Estimates from a network trained on simulations

According to ML-r2SCAN, Sn2Ti3 [P4/mbm] (remark: without LO-TO splitting) has a highest zone-center phonon frequency of 288 cm-1. At the ML-r2SCAN+U level, LiMnO10Sb3 [P3m1] (remark: without LO-TO splitting) shows a highest zone-center phonon frequency of 797 cm-1. According to ML-HSE06, Nd2O2(SeO4) [C2/c] (remark: without LO-TO splitting) has a highest zone-center phonon frequency of 916 cm-1. At the ML-r2SCAN level, Fe7In14IrNd14Sc2 [Pmm2] (remark: without LO-TO splitting) shows a highest zone-center phonon frequency of 236 cm-1. At the ML-r2SCAN level, O4SrW [P2_1/c] (remark: without LO-TO splitting) shows a highest zone-center phonon frequency of 926 cm-1. At the ML-r2SCAN level, CaRu(BO3)2 [P-1] (remark: without LO-TO splitting) shows a highest zone-center phonon frequency of 1275 cm-1. According to ML-r2SCAN, SrAcAl3O7 [Cmm2] (remark: without LO-TO splitting) has a highest zone-center phonon frequency of 908 cm-1. At the ML-r2SCAN level, Ba2MgO6Te [R-3] (remark: without LO-TO splitting) shows a highest zone-center phonon frequency of 725 cm-1.